A fitted model's guesses for known or invented materials:

orthorhombic Sr2GaAsSe5 (Cmc21, orthorhombic) was studied in ML-r2SCAN+rVV10 shifted to the HSE06 gap, where its optical birefringence at 589 nm equals 0.6. Within ML-r2SCAN+U+rVV10 shifted to the HSE06 gap, trigonal CsLiPuCl5 (P321, trigonal) is found to have an optical birefringence at 589 nm of 0.019. Within ML-r2SCAN+rVV10 shifted to the HSE06 gap, monoclinic Sn2H8N8O6Ba (C2/c, monoclinic) is found to have an optical birefringence at 589 nm of 0.12. orthorhombic ordered Cs2ZnSn0.5Ge0.5 (Amm2, orthorhombic) was studied in ML-r2SCAN shifted to the HSE06 gap, where its optical birefringence at 589 nm equals 1.4. MgPtP2O7 (Imma) was studied in ML-r2SCAN shifted to the HSE06 gap, where its optical birefringence at 589 nm equals 0.11. monoclinic Mg3Zn2Cd6In4S17 (P21, monoclinic) was studied in ML-r2SCAN+rVV10 shifted to the HSE06 gap, where its optical birefringence at 589 nm equals 0.011. orthorhombic Na4ZnSbAs3 (I222, orthorhombic) was studied in ML-r2SCAN+rVV10 shifted to the HSE06 gap, where its optical birefringence at 589 nm equals 0.8. monoclinic Rb2SiOTe2 (C2/m, monoclinic) was studied in ML-r2SCAN+rVV10 shifted to the HSE06 gap, where its optical birefringence at 589 nm equals 0.4.